Estimated by a model fitted to DFT

We ran ML-estimated r2SCAN+rVV10 on I4/mcm Nb5Si3(110) on Fm-3m InTe(110) and found that its work of separation W_sep is 2.55 J m⁻².
We ran ML-estimated r2SCAN+rVV10 on the Pm-3m LaZn(100)/P6₃/mmc titanium monoselenide (10-10) interface and found that its work of separation W_sep is 1.63 J m⁻².
When the P-3m1 zirconium ditelluride (0001)/I4/mcm dihafnium silicide (211) interface is calculated with ML-estimated r2SCAN+rVV10, the work of separation W_sep is 1.21 J m⁻².
When the P-6m2 niobium nitride (10-11)/I-4 Zr₃Te(110) interface is calculated with ML-estimated r2SCAN+rVV10, the work of separation W_sep is 4.12 J m⁻².
We ran ML-estimated r2SCAN+rVV10 on the P2₁/c neodymium diselenide (100)/P4/nmm AgLaOS(001) interface and found that its work of separation W_sep is 1.12 J m⁻².
We ran ML-estimated r2SCAN+rVV10 on P42/mnm RuO2(101) on Fm-3m Ca(111) and found that its work of separation W_sep is 3.8 J m⁻².
We ran ML-estimated r2SCAN+rVV10 on Pm-3m YZn(100) on Pm-3m CsPbCl3(100) (remark: this method failed a lab check: work of separation) and found that its work of separation W_sep is 1.73 J m⁻².
When the Fm-3m calcium(111)/P-6m2 tungsten mononitride (10-10) interface is calculated with ML-estimated r2SCAN+rVV10, the work of separation W_sep is 2.37 J m⁻².